ML estimates for possibly hypothetical materials (not calculations).

1. amorphous SiO₂/HfO₂ with a mixed-oxide dipole layer (50% Ta, 50% Dy): ML-r2SCAN (remark: a learned potential made the glass; this method failed a lab check; the HfO2 is largely crystalline) threshold shift -0.175 V
2. amorphous SiO2/HfO2 with an oxide layer of 75% Rb and 25% P: ML-r2SCAN (remark: a learned potential made the glass; this method failed a lab check; the HfO2 is largely crystalline) threshold shift -1.677 V